Neural-network predictions

The (0 1 0) facet of orthorhombic In3SbSe2S (Pmn21, orthorhombic) (from the bulk band edges) was studied in ML-DFT-HSE06, where its valence band maximum below the vacuum level equals 5.62 eV.

The (2 0 -1) facet of monoclinic barium metatantalate (C2/m, monoclinic) (from the bulk band edges) was studied in ML-DFT-r2SCAN, where its valence band maximum below the vacuum level equals 7.62 eV.

The (0 1 1) facet of triclinic AgNbO4 (P-1, triclinic) (from the bulk band edges) was studied in ML-DFT-r2SCAN, where its valence band maximum below the vacuum level equals 7.24 eV.

The (0001) facet of rhombohedral CsTl(SeO4)2 (R-3, rhombohedral) (from the bulk band edges) was studied in ML-DFT-r2SCAN, where its valence band maximum below the vacuum level equals 6.40 eV.

Within ML-DFT-r2SCAN, the (001) surface of Ca2Cu(AsO4)2 (C2/m) (from the bulk band edges) is found to have a valence band maximum below the vacuum level of 6.95 eV.

Within ML-r2SCAN+rVV10, the (1 1 0) facet of orthorhombic Ba2MgAs2 (Ibam, orthorhombic) (from the bulk band edges) is found to have a valence band maximum below the vacuum level of 2.40 eV.

The (1 1 1) facet of cubic RaCa3F8 (Pm-3m, cubic) (from the bulk band edges) was studied in ML-DFT-HSE06, where its valence band maximum below the vacuum level equals 9.00 eV.

The (1 0 0) facet of orthorhombic CoAsTe (Pbca, orthorhombic) (from the bulk band edges) was studied in ML-DFT-HSE06, where its valence band maximum below the vacuum level equals 5.21 eV.

Within ML-DFT-r2SCAN, the (2 1 0) facet of orthorhombic zinc diphosphide (Pna21, orthorhombic) (from the bulk band edges) is found to have a valence band maximum below the vacuum level of 5.43 eV.

The (102) surface of LaAgOS (P4/nmm) (from the bulk band edges) was studied in ML-DFT-HSE06, where its valence band maximum below the vacuum level equals 5.12 eV.

Within ML-DFT-HSE06, the (101) surface of Li6LaMg2ZnAs5 (Cmce) (from the bulk band edges) is found to have a valence band maximum below the vacuum level of 3.91 eV.

The (1 0 0) facet of orthorhombic Ba2Ta2O7 (Cmcm, orthorhombic) (from the bulk band edges) was studied in ML-DFT-r2SCAN, where its valence band maximum below the vacuum level equals 5.35 eV.